These calculated values have been blurred a little, so none is exact

Within approximate HSE06, the Zr_{Hf}-C_{O} complex in baddeleyite-type HfO2 is found to have an association energy (isolated defects minus complex) for (C_{O}–Zr_{Hf})^4+ formed from C_{O}^4+ + Zr_{Hf}^0 of 0.44 eV.
Cl on O's site next to Mg on Al's site in α-Al2O3 (space group R-3c) was studied in approximate HSE06 (remark: Cl_O–Mg_Al(-2) has rearranged away from the named sites; the host may rearrange around Cl_O–Mg_Al(-2); at or just beyond a band edge in HSE06), where its (0/2-) level relative to the valence band maximum equals 8.24 eV.
Within approximate HSE06, the C_{i}-Al_{C} complex in cubic C (space group Fd-3m) (remark: Al_C–C_i(+3) has rearranged away from the named sites; Al_C–C_i(+3) may not be converged; Al_C–C_i(+2) has rearranged away from the named sites) is found to have a (3+/2+) level relative to the valence band maximum of 0.71 eV.
The V_{C}-O_{C} complex in 3C-SiC was studied in approximate HSE06, where its (4+/3+) level relative to the valence band maximum equals 0.86 eV.
The F_{O}-C_{O} complex in bixbyite In2O3 (space group Ia-3) was studied in approximate HSE06, where its association energy (isolated defects minus complex) for (C_{O}–F_{O})^3+ formed from C_{O}^2+ + F_{O}^1+ equals -0.29 eV.
The Sc_{Ga}-Ca_{Ga} complex in wurtzite GaN (space group P63mc) was studied in approximate HSE06, where its association energy (isolated defects minus complex) for (Ca_{Ga}–Sc_{Ga})^0 formed from Ca_{Ga}^0 + Sc_{Ga}^0 equals -0.57 eV.
Within approximate HSE06, the V_{La}-F_{O} complex in A-type La2O3 (remark: the host may rearrange around F_O–v_La(0); F_O–v_La can rearrange into a lower defect) is found to have a (0/2-) level relative to the valence band maximum of 1.51 eV.
Within approximate HSE06, the Se_{Si}-B_{Si} complex in diamond cubic Si (space group Fd-3m) is found to have an association energy (isolated defects minus complex) for (B_{Si}–Se_{Si})^0 formed from B_{Si}^1- + Se_{Si}^1+ of 0.35 eV.
Within approximate HSE06, the Li_{Ga}-Al_{Ga} complex in β-Ga2O3 (space group C2/m) is found to have an association energy (isolated defects minus complex) for (Al_{Ga}–Li_{Ga})^2- formed from Al_{Ga}^0 + Li_{Ga}^2- of 0 eV.
The V_{O}-V_{O} complex in cubic Y2O3 (space group Ia-3) was studied in approximate HSE06, where its acceptor ionization energy (0/1-) equals 5.11 eV.
Diffusion of magnesium-site gallium via magnesium vacancies in cubic MgO (space group Fm-3m) (rock-salt, q = -1) was studied in approximate r2SCAN, where its barrier to long-range migration in three dimensions equals 2.2 eV.